Machine-learning estimates, not calculations

Compound	Space group	Case	Functional	Remark	Result
alpha-GaN	-	nearest-neighbour configuration of Fe at a site normally held by Ga and Te at a site normally held by N	ML-predicted HSE06	shallow levels aren't counted	ε(+1/0) above the valence band maximum 1.96 eV
diamond-cubic Ge	-	Bi at a site normally held by Ge with a single Li interstitial as its nearest neighbour	ML-estimated HSE06	shallow levels aren't counted	ε(+2/0) − E_V 0.58 eV
alpha-Al2O3	-	first-neighbour pair formed by a single C atom replacing Al and substitutional Sn on the Al site	ML-HSE06	-	binding energy (positive if they attract) (Fermi level at the conduction band's bottom) 1.89 eV
wurtzite ZnO	-	Cd_Zn-Mn_Zn complex	estimated HSE06	-	binding energy when E_F lies at mid-gap 0.13 eV
cubic CaF2	-	nearest-neighbor pair of a tantalum atom occupying a calcium site and substitutional carbon on the fluorine sublattice	ML-HSE06	-	binding energy for all-neutral constituents 5.65 eV
monoclinic ZrO2	P21/c	Fe on Zr's site next to Si on O's site	ML-HSE06	-	defect-pair binding energy for Fe_Zr(-1) + Si_O(0) → Fe_Zr–Si_O(-1) 1.56 eV
monoclinic HfO2	-	one B atom in place of a host Hf atom next to a single Sc atom replacing Hf	ML-HSE06	-	binding energy when E_F lies at the conduction band's bottom -0.39 eV
CdTe	F-43m	Si in interstitial configuration, q = 0, zinc-blende	ML-predicted r2SCAN	-	migration barrier 0.52 eV
4H-SiC	P63mc	complex of Cl replacing a C atom and Zn substituting for C	surrogate HSE06	-	reaction energy gain for Cl_C(+3) + Zn_C(0) → Cl_C–Zn_C(+3) 0.75 eV
tetragonal SrTiO3	-	Ca substituting for Ti next to In replacing a Sr atom	ML-estimated HSE06	-	pair binding energy at total charge -1 0.24 eV
wurtzite AlN	-	single Fe atom replacing Al with the Mg_Al substitutional defect as its nearest neighbour	estimated HSE06	shallow levels aren't counted	thermodynamic charge transition level (0/-1) from the valence band 1.09 eV
In2O3	Ia-3	Ga(i) in the +1 charge state, bixbyite	estimated r2SCAN	-	migration barrier 1.09 eV
α-quartz SiO2	-	Li atom at an interstitial site beside C replacing an O atom	ML-estimated HSE06	-	complex binding energy with E_F at mid-gap 0.57 eV
diamond	-	1NN complex of one S atom in place of a host C atom with the Li_i defect	surrogate HSE06	-	pair binding energy (S_C(0) + Li_i(-1) → S_C–Li_i(-1)) 3.15 eV
h-BN	P63/mmc	Zn_B substitutional defect adjacent to one Zn atom in place of a host B atom	ML-estimated HSE06	-	binding energy (positive if they attract) (between neutral defects) 0.7 eV
diamond cubic Si	Fd-3m	Si vacancy with the Ni interstitial as its nearest neighbour	estimated HSE06	-	binding energy with pair and constituents neutral 1.33 eV
zinc-blende GaSb	-	As_Sb-Te_Sb complex	surrogate HSE06	-	binding energy, neutral complex from neutral partners 0.04 eV
Hf0.5Zr0.5O2 in hafnia's polar orthorhombic form, with Hf and Zr in alternate (001) planes	-	substitutional Sr on the Zr sublattice next to a missing Hf atom	ML-predicted HSE06	-	binding energy for Sr_Zr(-2) + v_Hf(-4) → Sr_Zr–v_Hf(-6) -0.65 eV
YOF	-	Sn(i) [+2], rhombohedral	ML-r2SCAN	-	rate-limiting migration barrier 2.06 eV
zinc-blende GaAs	-	Cl replacing an As atom paired with a Fe_Ga substitution	ML-HSE06	-	fixed-charge binding energy for Cl_As(0) + Fe_Ga(-1) → Cl_As–Fe_Ga(-1) 0.63 eV
β-Si3N4	-	C on N's site next to Na on Si's site	ML-predicted HSE06	shallow levels aren't counted	+1/0 level relative to the VBM 1.31 eV
cubic ZnS	-	Fe_Zn-Te_S complex	ML-estimated HSE06	-	binding energy (positive if they attract) (Fe_Zn(+1) + Te_S(0) → Fe_Zn–Te_S(+1)) 0.35 eV
rutile TiO2	-	F_i-N_i pair	ML-predicted HSE06	-	binding energy (positive if they attract) (F_i(-1) + N_i(+2) → F_i–N_i(+1)) 0.42 eV
rhombohedral LaAlO3	R-3c	barium substituting for lanthanum paired with silicon in place of one lanthanum atom	ML-estimated HSE06	shallow levels aren't counted	0/-2 level below the conduction band minimum 0.56 eV